Estimates for ideal, clean interfaces

We ran surrogate r²SCAN+rVV10 on ScSb (100) [Fm-3m]/HfO2 (10-1) [P21/c] (remark: this method failed a lab check: work of separation) and found that its interface separation energy is 1.05 J/m2. We ran surrogate r²SCAN+rVV10 on HfO2 (010) [Pbca]/CaCO3 (10-14) [R-3c] and found that its interface separation energy is 1.33 J/m2. We ran surrogate r²SCAN+rVV10 on NdS (100) [Fm-3m]/CdTe (100) [F-43m] (remark: this method failed a lab check: work of separation) and found that its interface separation energy is 0.73 J/m2. When TiRu (100) [Pm-3m]/GeO2 (100) [P42/mnm] is calculated with surrogate r²SCAN+rVV10 (remark: this method failed a lab check: work of separation), the interface separation energy is 4.4 J/m2. We ran surrogate r²SCAN+rVV10 on C2/c BiO2(100) on Fm-3m CaO(100) and found that its interface separation energy is 0.54 J/m2. We ran surrogate r²SCAN+rVV10 on TiGe2 (111) [Fddd]/WC (10-10) [P-6m2] and found that its interface separation energy is 2.74 J/m2. When NbGa3 (101) [I4/mmm]/PbI2 (0001) [P63mc] is calculated with surrogate r²SCAN+rVV10 (remark: this method failed a lab check: work of separation), the interface separation energy is 0.47 J/m2. We ran surrogate r²SCAN+rVV10 on Co2MnGe (110) [Fm-3m]/YSi2 (10-10) [P6/mmm] and found that its interface separation energy is 3.07 J/m2. We ran surrogate r²SCAN+rVV10 on Fd-3m Si(110) on Pnma Sb2S3(101) and found that its interface separation energy is 1.34 J/m2. We ran surrogate r²SCAN+rVV10 on Pnma SrNbO3(010) on P-6m2 WC(10-10) and found that its interface separation energy is 3.28 J/m2. We ran surrogate r²SCAN+rVV10 on Pd3S (001) [Cmcm]/CoPt (001) [P4/mmm] and found that its interface separation energy is 3.57 J/m2. When ZrN (100) [Fm-3m]/NaScO2 (0001) [R-3m] is calculated with surrogate r²SCAN+rVV10 (remark: this method failed a lab check: work of separation), the interface separation energy is 0.45 J/m2. We ran surrogate r²SCAN+rVV10 on I4/mcm Cr5B3(112) on P21/c Ba2TiO4(001) (remark: this method failed a lab check: work of separation) and found that its interface separation energy is 1.51 J/m2. When HgIn (01-12) [R-3m]/Ti2N (111) [P42/mnm] is calculated with surrogate r²SCAN+rVV10, the interface separation energy is 2.41 J/m2. When Ba2CaWO6 (112) [I4/m]/LaYO3 (001) [Pnma] is calculated with surrogate r²SCAN+rVV10, the interface separation energy is 2.3 J/m2. We ran surrogate r²SCAN+rVV10 on AuZn (110) [Pm-3m]/PaIr3 (100) [Pm-3m] and found that its interface separation energy is 3.59 J/m2. We ran surrogate r²SCAN+rVV10 on TiSe2 (0001) [P-3m1]/IrGe (001) [Pnma] and found that its interface separation energy is 0.78 J/m2. When NiAl (110) [Pm-3m]/Ga2AsP (100) [P-4m2] [zincblende (110)] is calculated with surrogate r²SCAN+rVV10 (remark: this method failed a lab check: work of separation), the interface separation energy is 1.52 J/m2. We ran surrogate r²SCAN+rVV10 on Pnma Ni2Si(001) on Fm-3m CaO(100) (remark: this method failed a lab check: work of separation) and found that its interface separation energy is 1.04 J/m2. When Ca3SnO (100) [Pm-3m]/AlN (10-10) [P63mc] is calculated with surrogate r²SCAN+rVV10, the interface separation energy is 1.74 J/m2. When Fe3C (110) [Pnma]/Sn (110) [I41/amd] is calculated with surrogate r²SCAN+rVV10, the interface separation energy is 2.11 J/m2. When I4/mmm TaNi2(001) on P-3m1 Ta2C(10-10) is calculated with surrogate r²SCAN+rVV10, the interface separation energy is 6 J/m2. When C2/m AlWO4(20-1) on R3c Ag3AsSe3(11-20) is calculated with surrogate r²SCAN+rVV10, the interface separation energy is 0.38 J/m2. When W (100) [Im-3m]/V3Sn (100) [Pm-3n] is calculated with surrogate r²SCAN+rVV10, the interface separation energy is 5.75 J/m2.